Estimates from a network trained on simulations (not first-principles results)

Compound; Space group; System; Method; Remark; Result
Ag18Hf2Mn4Si3; P-42m, No. 111; -; ML-r²SCAN, quasi-harmonic to first order; -; mean linear thermal expansion coefficient at 300 K from r2SCAN 17.4 10⁻⁶/K
CaCrMg2N4; Pmn21, No. 31; -; ML-r2SCAN; -; E_f -0.96 eV atom⁻¹
amorphous N81Zr19 oxynitride with 30% N; -; -; ML-r2SCAN; a learned potential made the glass; ε(0) 9.1
Ba; P63/mmc, No. 194; dilute In solute; ML-r2SCAN; -; solution energy relative to the elemental solute -0.70 eV
ScTiMn3Ge; P63mc; -; ML-r2SCAN; -; G 74 GPa
Au5Hf2La6Pt2Rh; Immm, No. 71; -; ML-r2SCAN; -; unscreened plasma frequency 2.78 eV
S6Sc2SrTi; C2/c, No. 15; (301) surface, from the bulk band edges; ML-HSE06; -; E_vac − E_VBM 6.34 eV
MoAsI3; P2/c; (111) surface; ML-r²SCAN+rVV10; -; surface energy per unit area 0.18 J m⁻²
amorphous Zr47Ti25Y16Si12 oxide; -; -; ML-r²SCAN+rVV10; a learned potential made the glass; E-modulus 122 GPa
AsSeU; P1, No. 1; -; ML-r2SCAN; -; bulk modulus B 76 GPa
YN(100)/BaSiN2(010) heterojunction, coincidence cell 2; -; -; ML-r²SCAN+rVV10 with HSE06 band edges; -; valence band step from BaSiN2 to YN -0.04 eV
Li2SrLuMgAlN4; Pc; -; ML-r2SCAN; -; G 81 GPa